Machine-learning estimates, not calculations

WN(0001) [P-6m2]/Pa(110) [I4/mmm]
functional: surrogate r2SCAN+rVV10
ideal work of separation (W_sep): 5.85 J/m²

film of Hf(0001) on ruthenium diboride-structured OsB2(210)
functional: surrogate r2SCAN+rVV10
remark: this method has passed no lab check, and failed one on pairs that react
separation work: 5.01 J/m²

Cu3Ge(001) [Pmmn]/YSi2(001) [I4_1/amd]
functional: surrogate r2SCAN+rVV10
ideal work of separation (W_sep): 2.16 J/m²

BeTe(110) [F-43m]/YPtSb(110) [F-43m]
functional: surrogate r2SCAN+rVV10
ideal work of separation (W_sep): 0.76 J/m²

6H SiC(0001)B/MgSiAs2(100) [I-42d]
functional: surrogate r2SCAN+rVV10
ideal work of separation (W_sep): 2.6 J/m²

I4/mcm Nb5Ge3(110) on P63mc AlN(10-10)
functional: surrogate r2SCAN+rVV10
remark: this method failed a lab check: work of separation
ideal work of separation (W_sep): 2.87 J/m²

YMg(110) [Pm-3m]/AlP(110) [F-43m]
functional: surrogate r2SCAN+rVV10
remark: this method failed a lab check: work of separation
ideal work of separation (W_sep): 2.25 J/m²

FeAl3Si2(001) [Pbcn]/BaCeO3(010) [Pnma]
functional: surrogate r2SCAN+rVV10
remark: this method failed a lab check: work of separation
ideal work of separation (W_sep): 2.4 J/m²

CuAl(11-2) [C2/m]/Hf3AlN(010) [Cmcm]
functional: surrogate r2SCAN+rVV10
ideal work of separation (W_sep): 3.89 J/m²

CoSi2(111) [Fm-3m]/AlN(0001)A [P6_3mc]
functional: surrogate r2SCAN+rVV10
remark: this method failed a lab check: work of separation
ideal work of separation (W_sep): 3.58 J/m²

Cr5B3(001) [I4/mcm]/Si3Ge(110) [P-4m2] [diamond structure (100)]
functional: surrogate r2SCAN+rVV10
remark: this method failed a lab check: work of separation
ideal work of separation (W_sep): 4.64 J/m²

GaN(110) [F-43m]/Ga2AsP(112) [P-4m2] [zincblende (110)]
functional: surrogate r2SCAN+rVV10
ideal work of separation (W_sep): 1.79 J/m²

P63/mmc NbSe2(0001) on Pm-3m ScAl3(100)
functional: surrogate r2SCAN+rVV10
ideal work of separation (W_sep): 1.74 J/m²

Co2MnAl(100) [Fm-3m]/NaBiO3(0001) [R-3]
functional: surrogate r2SCAN+rVV10
remark: this method failed a lab check: work of separation
ideal work of separation (W_sep): 4.32 J/m²

Fm-3m PbS(110) on Pnma SrHfO3(001)
functional: surrogate r2SCAN+rVV10
ideal work of separation (W_sep): 1.06 J/m²

Pnnm FeSe2(010) on I4/mmm Sr4P2O(001)
functional: surrogate r2SCAN+rVV10
ideal work of separation (W_sep): 0.91 J/m²